Estimated by a model fitted to DFT

Calculations on the delafossite PtCoO<sub>2</sub> (01-12)/hexagonal Be (0001) interface with ML-predicted r2SCAN+rVV10 yield a work of separation of 2.79 J m-2.

With ML-predicted r2SCAN+rVV10, we obtain for the hexagonal Nb<sub>5</sub>N<sub>6</sub> (10-10)/HfO<sub>2</sub> (001) (Pbca) interface (remark: this method failed a lab check: work of separation) a work of separation of 3.61 J m-2.

Calculations on the rock-salt HgPo (110)/tetragonal Ba<sub>2</sub>ZrO<sub>4</sub> (001) interface with ML-predicted r2SCAN+rVV10 (remark: this method failed a lab check: work of separation) yield a work of separation of 0.61 J m-2.

Calculations on the cubic ScPt (110)/fcc Pt (110) interface with ML-predicted r2SCAN+rVV10 yield a work of separation of 4.33 J m-2.

Calculations on the orthorhombic SiS<sub>2</sub> (110)/orthorhombic Sr<sub>2</sub>Sn (001) interface with ML-predicted r2SCAN+rVV10 yield a work of separation of 0.46 J m-2.

Calculations on the cubic SnF<sub>3</sub> (100)/cubic SrZrO<sub>3</sub> (100) interface with ML-predicted r2SCAN+rVV10 yield a work of separation of 1.65 J m-2.

Calculations on P21/c MoO2(10-1) on P-3m1 SrMg2Bi2(0001) with ML-predicted r2SCAN+rVV10 (remark: this method failed a lab check: work of separation) yield a work of separation of 1.09 J m-2.

Calculations on P6/mmm YGa2(0001) on P-62m Pd2Si(0001) with ML-predicted r2SCAN+rVV10 yield a work of separation of 2.87 J m-2.

Calculations on the TiO<sub>2</sub> (100) (P4<sub>2</sub>/mnm)/hexagonal MgTe (10-10) interface with ML-predicted r2SCAN+rVV10 yield a work of separation of 0.46 J m-2.

With ML-predicted r2SCAN+rVV10, we obtain for the tetragonal Ni<sub>3</sub>P (110)/cubic ZrN (100) interface a work of separation of 2.52 J m-2.

With ML-predicted r2SCAN+rVV10, we obtain for the orthorhombic Ag<sub>2</sub>SeO<sub>4</sub> (001)/palmierite-type Ba<sub>3</sub>V<sub>2</sub>O<sub>8</sub> (0001) interface a work of separation of 0.55 J m-2.

Calculations on the rock-salt PaN (100)/tetragonal ZnSiAs<sub>2</sub> (100) interface with ML-predicted r2SCAN+rVV10 (remark: this method failed a lab check: work of separation) yield a work of separation of 1.23 J m-2.

Calculations on the L10 MnPt (101)/tetragonal Sr<sub>3</sub>Ti<sub>2</sub>O<sub>7</sub> (001) interface with ML-predicted r2SCAN+rVV10 (remark: this method failed a lab check: work of separation) yield a work of separation of 1.14 J m-2.

Calculations on the C15 YRh<sub>2</sub> (110)/rock-salt MgO (100) interface with ML-predicted r2SCAN+rVV10 (remark: this method failed a lab check: work of separation) yield a work of separation of 1.18 J m-2.

With ML-predicted r2SCAN+rVV10, we obtain for P4/mmm TiAl(001) on P4/mmm NbIr(110) a work of separation of 5.81 J m-2.

With ML-predicted r2SCAN+rVV10, we obtain for the cubic BaMoO<sub>3</sub> (110)/rock-salt TbAs (100) interface a work of separation of 1.18 J m-2.

Calculations on the hexagonal Co (10-11)/cubic FeNi<sub>3</sub> (110) interface with ML-predicted r2SCAN+rVV10 yield a work of separation of 4.51 J m-2.

Calculations on the cubic LuS (100)/cubic NaBr (100) interface with ML-predicted r2SCAN+rVV10 (remark: this method failed a lab check: work of separation) yield a work of separation of 0.33 J m-2.

With ML-predicted r2SCAN+rVV10, we obtain for the bcc Na (110)/rhombohedral SnSb<sub>2</sub>Te<sub>4</sub> (0001) interface (remark: this method failed a lab check: work of separation) a work of separation of 0.9 J m-2.

With ML-predicted r2SCAN+rVV10, we obtain for the stannite Cu<sub>2</sub>CdGeTe<sub>4</sub> (110)/orthorhombic Y<sub>3</sub>TaO<sub>7</sub> (100) interface a work of separation of 0.61 J m-2.

Calculations on Zn (0001) deposited on zinc blende-structured SiC (110) with ML-predicted r2SCAN+rVV10 (remark: this method failed its lab check) yield a work of separation of 1.94 J m-2.

Calculations on La (111) deposited on Ti<sub>5</sub>Si<sub>3</sub> (10−10) with ML-predicted r2SCAN+rVV10 (remark: this method has passed no lab check, and failed one on pairs that react) yield a work of separation of 2.7 J m-2.

Calculations on the orthorhombic NiSi (111)/tetragonal CoGa<sub>3</sub> (001) interface with ML-predicted r2SCAN+rVV10 yield a work of separation of 2.95 J m-2.

With ML-predicted r2SCAN+rVV10, we obtain for the tetragonal V<sub>3</sub>B<sub>2</sub> (110)/rhombohedral Al<sub>4</sub>C<sub>3</sub> (0001) interface (remark: this method failed a lab check: work of separation) a work of separation of 2.76 J m-2.